Machine-learning estimates, not calculations

surrogate HSE06 predicts that Cl migration by the interstitial mechanism in La2O3 (space group P-3m1) (hexagonal, charge +1) has a migration barrier of 1.25 eV. ML-predicted HSE06 predicts that a Sn–Al defect pair (Sn_{C}–Al_{Si}) in 3C-SiC (space group F-43m) has a pairing energy (energy cost of separating the pair) for (Al_{Si}-Sn_{C})^1- formed from Al_{Si}^1- + Sn_{C}^0 of -0.07 eV.